Output of a DFT surrogate for real and hypothetical materials (not simulated directly).

ML-r²SCAN predicts that Te4Ni2InGe4 in C2/m has an elastic modulus c12 of 36 GPa.

ML-r²SCAN gives Sc6Ta2In12Co3Cu4 in Amm2 an elastic modulus c12 of 65 GPa.

ML-r²SCAN gives Sc2ZnCa3 in Cmmm an elastic modulus c12 of 15 GPa.

ML-r²SCAN predicts that InY4BC2 in P4_2/mnm has an elastic modulus c12 of 46 GPa.

ML-r2SCAN+rVV10 gives Al2Fr8O7 in P2_1/c an elastic modulus c12 of 26 GPa.

ML-r²SCAN predicts that LaCu3Sn in I-4 has an elastic modulus c12 of 64 GPa.

ML-r2SCAN+rVV10 gives TaFeS4 in Cm an elastic modulus c12 of 20 GPa.

ML-r²SCAN predicts that NdSeO3Cl in Pnma has an elastic modulus c12 of 17 GPa.

ML-r2SCAN+U predicts that Sr3MgO4 in Pnnm has an elastic modulus c12 of 54 GPa.

ML-r²SCAN predicts that Se2GaIr3Ge4 in P-4m2 has an elastic modulus c12 of 103 GPa.

ML-r²SCAN gives Zn7Sc10Hf2Li in P6_3/mcm an elastic modulus c12 of 50 GPa.

ML-r²SCAN gives SrV2O6 in Pa-3 an elastic modulus c12 of 38 GPa.

ML-r²SCAN gives InRuCoZr in F-43m an elastic modulus c12 of 108 GPa.

ML-r²SCAN predicts that Sn3ScIr4Sr2 in P-4m2 has an elastic modulus c12 of 84 GPa.

ML-r²SCAN gives TiTeO3 in P-42_1c an elastic modulus c12 of 47 GPa.

ML-r²SCAN predicts that Au2Mo in Immm has an elastic modulus c12 of 171 GPa.